Machine-learning estimates, not calculations

Q: What does surrogate hybrid DFT (HSE06) give for the O self-interstitial neighboring Sn on the Al site (O_i–Sn_Al) in sapphire (aluminum(III) oxide)?
A: The binding energy Eb for Sn_Al⁺¹ + O_i⁰ → (Sn_Al–O_i)⁺¹ (positive = bound) is -0.01 eV.

Q: What does estimated hybrid DFT (HSE06) give for Ta on the Al site neighboring Ga on the Al site (TaAl–GaAl) in wurtzite aluminium nitride?
A: The binding energy Eb for Fermi level at the valence band maximum (positive = bound) is -0.01 eV.

Q: What does ML-predicted hybrid DFT (HSE06) give for Nb on Sn's site next to Nb on Sn's site in rutile SnO2 (space group P42/mnm)?
A: The binding energy Eb for Nb_Sn⁺¹ + Nb_Sn⁺¹ → (Nb_Sn–Nb_Sn)⁺² (positive = bound) is -0.18 eV.

Q: What does ML-estimated hybrid DFT (HSE06) give for Al on Si's site next to S on O's site in Si2N2O (space group Cmc21)?
A: The binding energy Eb for Al_Si⁺¹ + S_O⁺² → (Al_Si–S_O)⁺³ (positive = bound) is 2.75 eV.

Q: What does ML-predicted hybrid DFT (HSE06) give for Li on Zr's site next to a vacancy of O in monoclinic ZrO2 (space group P21/c)?
A: The binding energy Eb for Li_Zr⁻³ + V_O⁰ → (Li_Zr–V_O)⁻³ (positive = bound) is 0.21 eV.

Task: estimate the ML-estimated hybrid DFT (HSE06) result for a Be interstitial neighboring Mg on the Zn site (Be_i–Mg_Zn) in zincite (zinc monoxide).
Answer: binding energy Eb for Mg_Zn⁰ + Be_i⁺² → (Mg_Zn–Be_i)⁺² (positive = bound) 0.02 eV

Q: What does ML-estimated hybrid DFT (HSE06) give for the O self-interstitial neighboring In on the Y site (O_i–In_Y) in bixbyite yttrium sesquioxide?
A: The binding energy Eb for In_Y⁰ + O_i⁻² → (In_Y–O_i)⁻² (positive = bound) is 0.03 eV.

Q: What does ML-hybrid DFT (HSE06) give for La on Hf's site next to interstitial F in monoclinic HfO2 (space group P21/c)?
A: The binding energy Eb for Fermi level at the conduction band minimum (positive = bound) is 0.43 eV.

Task: estimate the ML-hybrid DFT (HSE06) result for Zr on In's site next to interstitial In in zinc-blende InP (space group F-43m).
Answer: binding energy Eb for Zr_In⁺¹ + In_i⁺¹ + 2 e⁻ → (Zr_In–In_i)⁰ (positive = bound) 0.17 eV

Task: estimate the estimated hybrid DFT (HSE06) result for Na on the Si site neighboring Be on the Si site (NaSi–BeSi) in 4H-carborundum.
Answer: binding energy Eb for Be_Si⁻² + Na_Si⁻² → (Be_Si–Na_Si)⁻⁴ (positive = bound) -1.07 eV

Q: What does ML-estimated hybrid DFT (HSE06) give for Sr on the Ga site neighboring Ca on the Ga site (SrGa–CaGa) in wurtzite gallium mononitride (space group P63mc, no. 186)?
A: The binding energy Eb for Fermi level at the conduction band minimum (positive = bound) is -0.49 eV.

Q: What does estimated hybrid DFT (HSE06) give for a vanadium interstitial neighboring a Cu interstitial in diamond cubic elemental silicon (space group Fd-3m, no. 227)?
A: The binding energy Eb for Cu_i⁺¹ + vanadium_i⁰ → (Cu_i–vanadium_i)⁺¹ (positive = bound) is 0.59 eV.

Q: What does ML-predicted hybrid DFT (HSE06) give for Ca on In's site next to interstitial Mn in bixbyite In2O3 (space group Ia-3)?
A: The binding energy Eb for Ca_In⁻¹ + Mn_i⁺² → (Ca_In–Mn_i)⁺¹ (positive = bound) is 1.25 eV.

Q: What does estimated hybrid DFT (HSE06) give for interstitial C next to interstitial C in β-Ga2O3 (space group C2/m)?
A: The binding energy Eb for neutral pair from neutral constituents (positive = bound) is 2.05 eV.

Task: estimate the ML-estimated hybrid DFT (HSE06) result for Pd on C's site next to interstitial H in C (space group Fd-3m).
Answer: binding energy Eb for Pd_C⁰ + H_i⁰ → (Pd_C–H_i)⁰ (positive = bound) 2.22 eV

Q: What does estimated hybrid DFT (HSE06) give for C on La's site next to Sr on La's site in rhombohedral LaAlO3 (space group R-3c)?
A: The binding energy Eb for neutral pair from neutral constituents (positive = bound) is 3.99 eV.